LaPd3 on an AlGaN2 (0001) substrate by ML-r2SCAN meta-GGA → interface energy 1.24 J/m²
monoclinic Lu2SiO5 (20-1) on top of tetragonal AlInP2 (100) [zincblende (110)] by ML-r²SCAN+rVV10 (remark: this method failed a lab check) → work of separation 1.14 J/m²
PbTi0.75Zr0.25O3/PbSnO3 heterostructure on PrScO3(001) by an ML model of a dielectric-dependent hybrid+SOC (remark: this method failed a lab check) → hole barrier from the first layer into the second 0.41 eV
amorphous Sn85Si15 oxide by ML-r²SCAN+rVV10 (remark: a learned potential made the glass) → formation energy -1.88 eV/atom